# Learned estimates of DFT results

Crystal; Space group; Functional; Remark; Result
amorphous Mg49Ti42As9 oxide; -; ML-HSE06; a learned potential made the glass; predicted E_gap (incl. tail states) 4.30 eV
Mn7PdN2; I4/mmm; ML-r²SCAN; -; ΔEf -0.42 eV per atom